Surrogate-model predictions

ZrPtGe (101)/YPt₃ (111) | surrogate r2SCAN+rVV10 | work of separation: 3.4 J m⁻²
I4/mmm WSi2(110) on Fm-3m ScSe(100) | surrogate r2SCAN+rVV10 | work of separation: 1.94 J m⁻²
Pt₅Se₄ (001)/BeTe (110) | surrogate r2SCAN+rVV10 (remark: this method failed a lab check: work of separation) | work of separation: 0.47 J m⁻²
Cr₃C₂ (101)/Mo (110) | surrogate r2SCAN+rVV10 | work of separation: 5.51 J m⁻²
NbIr₃ (110)/BaMoO₃ (100) | surrogate r2SCAN+rVV10 | work of separation: 3.17 J m⁻²
Ag₂F (101̄0)/Cu₂CdGeTe₄ (110) | surrogate r2SCAN+rVV10 (remark: this method failed a lab check: work of separation) | work of separation: 0.97 J m⁻²
ScAl₃ (100)/MnBi (101̄0) | surrogate r2SCAN+rVV10 | work of separation: 1.44 J m⁻²
Pm-3m TmMg(100) on P-3m1 CaMg2As2(0001) | surrogate r2SCAN+rVV10 (remark: this method failed a lab check: work of separation) | work of separation: 1.48 J m⁻²
Ge (100)/HfSe₃ (001) | surrogate r2SCAN+rVV10 | work of separation: 0.57 J m⁻²
TiSi₂ (010) [Fddd]/NdGa₂ (101̄1) | surrogate r2SCAN+rVV10 | work of separation: 2.24 J m⁻²
SrPd₅ (101̄0)/Cu (100) | surrogate r2SCAN+rVV10 | work of separation: 3.35 J m⁻²
YPd₃ (100)/SrHfO₃ (010) | surrogate r2SCAN+rVV10 (remark: this method failed a lab check: work of separation) | work of separation: 2.46 J m⁻²
Zr₅Te₄ (100)/YMg (100) | surrogate r2SCAN+rVV10 | work of separation: 1.37 J m⁻²
Li (100)/TaNi₃ (010) | surrogate r2SCAN+rVV10 | work of separation: 2.72 J m⁻²
NbO (100)/Hf₂Ge (211) | surrogate r2SCAN+rVV10 | work of separation: 2.96 J m⁻²
P63/mmc Ru(10-11) on I41/a SrWO4(101) | surrogate r2SCAN+rVV10 (remark: this method failed a lab check: work of separation) | work of separation: 0.83 J m⁻²